Rough figures, taken from calculations and perturbed at random

When vacancy-mediated Cl_O (V_O partner), q = +1 in ZrSiO4 (I41/amd) (zircon-type) is calculated with approximate r2SCAN (remark: At the highest saddle the closed shell isn't the lowest electronic state), the migration enthalpy (in all three dimensions) is 4.22 eV.

We ran approximate r2SCAN on W_Co–V_Co pair in CoSi2 (fluorite-type) and found that its migration barrier (in all three dimensions) is 2.58 eV.

We ran approximate r2SCAN on Cu_i in the +1 charge state in C (Fd-3m) (diamond-cubic) (remark: The lowest form's or the saddle's largest moves, in the smaller cell and then in HSE06, add up to over 0.8 Å, so HSE06's value is less sure) and found that its hopping barrier for long-range diffusion (in all three dimensions) is 0.19 eV.

When Pt_i with charge +1 in zinc-blende InP (unpaired electrons: 1) is calculated with approximate r2SCAN, the diffusion barrier (in all three dimensions) is 1.13 eV.

When interstitial C, q = +4 in YF3 (Pnma) (orthorhombic) is calculated with approximate r2SCAN, the migration enthalpy (along [0 1 0]) is 2.15 eV.

When interstitial C atoms in charge state +4 in Sc2O3 (Ia-3) (bixbyite) is calculated with approximate r2SCAN, the kinetic barrier to long-range diffusion (in all three dimensions) is 1.63 eV.

We ran approximate HSE06 on Be interstitial carrying total charge +2 in ZnS (F-43m) (zinc-blende) and found that its long-range migration barrier (in all three dimensions) is 1.23 eV.

When Ti interstitial [+3] in rutile SnO2 (unpaired electrons: 1) is calculated with approximate r2SCAN (remark: At the lowest form or the saddle a carrier is only weakly bound, and spreads over much of the supercell), the migration barrier (along [0 0 1]) is 0.53 eV.